Machine-learning estimates, not calculations

compound; functional; remark; work of interfacial separation [J m-2]
Nb2O5(100) on Al5C3N(0001); ML-estimated r2SCAN+rVV10; -; 1.3
hexagonal NbN(10-10) on InGaO3(0001); ML-estimated r2SCAN+rVV10; this method failed a lab check: work of separation; 1
Fm-3m Th(100) on Fd-3m Lu2Sn2O7(110); ML-estimated r2SCAN+rVV10; this method failed a lab check: work of separation; 3.5
I41md NbP(101) on P-3m1 SnS2(0001); ML-estimated r2SCAN+rVV10; this method failed a lab check: work of separation; 2.1